Estimates from a network trained on simulations for real and hypothetical materials (not simulated directly):

Q: What does ML-r2SCAN give for the interchange of one Mg atom and one Ge atom in anticotunnite dimagnesium germanide (charge: 0)?
A: The energy to exchange two nearby atoms is 2.41 eV.

Q: What does ML-r²SCAN+rVV10 give for the interchange of one Mo atom and one Sn atom in gadolinium molybdenum tin oxide (Gd2MoSn3O12) (Pnma) (charge: 0)?
A: The energy to exchange two nearby atoms is 1.44 eV.

Task: estimate the ML-r²SCAN+rVV10 result for the interchange of one Al atom and one Hg atom in Ca-Hg-Al compound Ca2HgAl (P4/mbm) (charge: 0).
Answer: energy to exchange two nearby atoms 0.12 eV

Q: What does ML-r2SCAN give for C and Sn on each other's sites in Sn3CO8 (Immm) (charge: 0)?
A: The energy to exchange two nearby atoms is 4.29 eV.

Task: estimate the ML-r2SCAN result for the interchange of one In atom and one Cd atom in cadmium indium oxide (Fd-3m) (charge: 0).
Answer: energy to exchange two nearby atoms 0.55 eV

Q: What does ML-r2SCAN give for the interchange of one Bi atom and one Sn atom in Y-Sn-Bi compound Y5Sn2Bi (I4/mcm) (charge: 0)?
A: The energy to exchange two nearby atoms is 0.39 eV.

Q: What does ML-r2SCAN give for Al and Mg on each other's sites in Ba2Mg3Al (P4/mbm) (charge: 0)?
A: The energy to exchange two nearby atoms is 0.16 eV.

Q: What does ML-r2SCAN give for the interchange of one K atom and one Te atom in potassium thallium telluride (K3Tl4Te4) (Immm) (charge: 0)?
A: The energy to exchange two nearby atoms is 1.41 eV.

Q: What does ML-r2SCAN give for Sb and Si on each other's sites in TaSiSb (P4/nmm) (charge: 0)?
A: The energy to exchange two nearby atoms is 1.67 eV.

Q: What does ML-r2SCAN give for the interchange of one Cd atom and one Ti atom in cadmium titanium nitride (CdTi3N4) (Cmmm) (charge: 0)?
A: The energy to exchange two nearby atoms is 0.94 eV.

Task: estimate the ML-r2SCAN result for the interchange of one Ir atom and one Al atom in Ir-Al compound Ir3Al5 (P21/c) (charge: 0).
Answer: energy to exchange two nearby atoms 2.65 eV

Task: estimate the ML-r2SCAN result for the interchange of one Au atom and one Y atom in Y-Cu-Au compound Y3CuAu2 (P-3m1) (charge: 0).
Answer: energy to exchange two nearby atoms 2.18 eV

Task: estimate the ML-r2SCAN result for the interchange of one Hf atom and one Ta atom in hafnium tantalum carbide (HfTa3C4) (Pm-3m) (charge: 0).
Answer: energy to exchange two nearby atoms -0.17 eV

Task: estimate the ML-r2SCAN result for the interchange of one Ni atom and one Ca atom in C15b Laves phase Ni4MgCa (charge: 0).
Answer: energy to exchange two nearby atoms 1.67 eV

Task: estimate the ML-r2SCAN result for the interchange of one Zr atom and one Te atom in zirconium telluride (Zr5Te4) (I4/m) (charge: 0).
Answer: energy to exchange two nearby atoms 3.69 eV

Q: What does ML-r2SCAN give for the interchange of one Y atom and one Sb atom in yttrium platinum antimonide (YPt6Sb) (P4/mmm) (charge: 0)?
A: The energy to exchange two nearby atoms is 0.00 eV.

Q: What does ML-r²SCAN+rVV10 give for the interchange of one Al atom and one In atom in aluminum indium sulfide (AlIn3S6) (P21/m) (charge: 0)?
A: The energy to exchange two nearby atoms is 0.08 eV.

Q: What does ML-r2SCAN give for the interchange of one Si atom and one Sn atom in SnZn2SiP4 (I-4) (charge: 0)?
A: The energy to exchange two nearby atoms is 0.06 eV.

Task: estimate the ML-r2SCAN result for the interchange of one Al atom and one Si atom in strontium aluminum silicide (Sr3Al2Si2) (Immm) (charge: 0).
Answer: energy to exchange two nearby atoms 0.50 eV

Task: estimate the ML-r2SCAN result for the interchange of one Pt atom and one S atom in barium platinum sulfide (Ba8Pt3S5) (P4/mmm) (charge: 0).
Answer: energy to exchange two nearby atoms 1.52 eV

Task: estimate the ML-r2SCAN result for the interchange of one Ag atom and one Au atom in AuAgB2S4 (I-42m) (charge: 0).
Answer: energy to exchange two nearby atoms -0.13 eV

Q: What does ML-r2SCAN give for the interchange of one H atom and one Se atom in potassium biselenite (P-1) (charge: 0)?
A: The energy to exchange two nearby atoms is 2.09 eV.

Task: estimate the ML-r²SCAN+rVV10 result for the interchange of one Bi atom and one Zn atom in Zn-Bi compound Zn3Bi2 (P-3m1) (charge: 0).
Answer: energy to exchange two nearby atoms 1.08 eV

Q: What does ML-r2SCAN give for the interchange of one Al atom and one Te atom in Al3ZnTe2Pd2S (F-43m) (charge: 0)?
A: The energy to exchange two nearby atoms is 1.91 eV.

Q: What does ML-r2SCAN give for the interchange of one Ag atom and one Cr atom in silver chromium zirconium sulfide (AgCrZrS4) (P1) (charge: 0)?
A: The energy to exchange two nearby atoms is 1.29 eV.

Q: What does ML-r²SCAN+U give for the interchange of one W atom and one Na atom in Mo2WNaKO10 (P212121) (charge: 0)?
A: The energy to exchange two nearby atoms is 3.93 eV.

Task: estimate the ML-r2SCAN result for the interchange of one Nb atom and one Mg atom in magnesium metaniobate (P21/c) (charge: 0).
Answer: energy to exchange two nearby atoms 1.55 eV

Task: estimate the ML-r2SCAN result for Ir and In on each other's sites in Ca12In5Ni4Ir3 (P2) (charge: 0).
Answer: energy to exchange two nearby atoms 0.72 eV

Task: estimate the ML-r²SCAN+rVV10 result for the interchange of one In atom and one Te atom in indium telluride (In2Te) (Cmcm) (charge: 0).
Answer: energy to exchange two nearby atoms 0.53 eV

Q: What does ML-r²SCAN+U give for the interchange of one Ni atom and one Sn atom in nickel(II) stannate (R-3) (charge: 0)?
A: The energy to exchange two nearby atoms is 1.38 eV.

Task: estimate the ML-r2SCAN result for the interchange of one Al atom and one Ni atom in Sc-Ni-Al compound Sc5Ni2Al4 (Pbam) (charge: 0).
Answer: energy to exchange two nearby atoms 1.10 eV

Task: estimate the ML-r²SCAN+U result for the interchange of one Y atom and one Ni atom in yttrium nickel oxide (Y4Ni3O10) (Cmce) (charge: 0).
Answer: energy to exchange two nearby atoms 3.01 eV